Estimates from a network trained on simulations for materials that may not exist.

compound & symmetry & system & functional & remark & defect's formation energy in mid-gap, under the growth that favours it [eV] \\
\hline
LiAgSiS3 & P21/c & H_i & an ML model of the study of a defect (r2SCAN+rVV10, against HSE06's band edges) & further charges may be stable & 1.7 \\